Estimates from a network trained on simulations for real and hypothetical materials (not simulated directly):

crystal; space group; functional; predicted VBM–CBM gap [eV]
Sr₂Ca₃V₃O₁₃; P1̄, triclinic; ML-r2SCAN+U; 2.67
Li₂ZnSiO₄; Pc, monoclinic; ML-r2SCAN+rVV10; 4.68